Machine-learned estimates follow: all values approximate what the named method would give, and none is a calculation or measurement. Some random noise has been added.

The relaxed separation energy per unit area that surrogate r2SCAN+rVV10 assigns to K(110) bonded to GaN(10-10) (wurtzite type) with 1.08 ML of Zr in between (remark: this method failed its lab check) is 0.8 J/m².
In surrogate r2SCAN+rVV10, the relaxed work of separation (impurity left on the energetically preferred surface) associated with In(101)/TiSi(001) (FeB type) with C at a dose of 1.3e15 cm^-2 between film and substrate (remark: this method has passed no lab check, and failed one on pairs that react) is 0.7 J/m².
Based on surrogate r2SCAN+rVV10, the relaxed work of separation (cost per unit area of detaching the film, with the impurity on the more favourable face) for an interface holding B at a dose of 8.8e14 cm^-2 between In(101) and ScPO4(100) (zircon type) (remark: this method failed a lab check: a work of adhesion's change between two substrates) is estimated at 0.5 J/m².
In this work, the work of separation (relaxed separated slabs minus the joined interface, per unit area, with the impurity on its preferred side) for the interface between Hf(0001) and Hf-terminated HfB2(0001) (aluminium diboride type) containing 3.4 atoms of O per square nanometre (remark: not checked against measurements) at the surrogate r²SCAN level is 3.40 J/m².
The entry for CuPd(110) on RuO2(100) (rutile type) with 7.2 atoms of B per square nanometre between them (remark: this method has passed no lab check, and failed one on pairs that react) records the surrogate r2SCAN+rVV10 relaxed interfacial work of separation as about 1.74 J/m².
Method: surrogate r2SCAN+rVV10; property: interfacial work of separation (both surfaces relaxed, impurity retained by the one that binds it more strongly); structure: Co(0001) in contact with SrO-terminated SrTiO3(001) (cubic perovskite type) across an interface containing 0.27 ML of B (remark: this method failed a lab check: a work of adhesion's change between two substrates); value: 2.8 J/m².
In the case of the Au(111)/NbSi2(11-21) (C40 type) boundary decorated with 9.5e14 atoms/cm² of H (remark: this method has passed no lab check, and failed one on pairs that react), the relaxed film-substrate work of separation from surrogate r2SCAN+rVV10 is 1.5 J/m².
Using surrogate r2SCAN+rVV10, we find that the relaxed film-substrate work of separation for the Ni(111)/ZrSiO4(101) (zircon type) boundary decorated with C at an areal density of 11.9 nm^-2 (remark: this method failed a lab check: a work of adhesion's change between two substrates) is about 0.8 J/m².
Property: interfacial work of separation; system: Pb(001)/Ta-terminated TaB2(0001) (aluminium diboride type) with 1.75 ML of B between film and substrate (remark: not checked against measurements); surrogate r²SCAN value: about 1.6 J/m².
